Crystal & Symmetry & System & Functional & Result \\
\hline
As₁₅S₁₉ (112̄0) surface & P6₃/m, no. 176 & - & an ML model of the study of adsorption in HSE06+D4 (starting from r2SCAN's structures) & sulfur adsorption energy E_ads at the HSE06-D4 level 0.03 eV \\
BeNiRu₂ & Fm3̄m, no. 225 & Ruᵢ diffusion, path: the easiest & ML-r2SCAN on a learned potential's paths & activation energy for migration 0.49 eV \\